Crystal & Space group & System & Functional & Remark & Result \\
\hline
ordered Si0.5Ge0.5Se2 & Pc & - & ML-r²SCAN+rVV10 & - & ΔE_f -0.40 eV atom⁻¹ \\
CdBeS2 & Pna21 & substitutional niobium impurity at the beryllium site & ML-HSE & further charges may be stable & ε(+/0) − E_v 2.37 eV \\
Mg3Ga3Sn5Ir4Ru & P4mm & - & ML-r²SCAN & - & estimated band gap 0.00 eV \\
amorphous silicon scandium oxynitride (Si0.95Sc0.05O1.27N0.47) & - & - & ML-r²SCAN & a learned potential made the glass & E_form -2.35 eV atom⁻¹ \\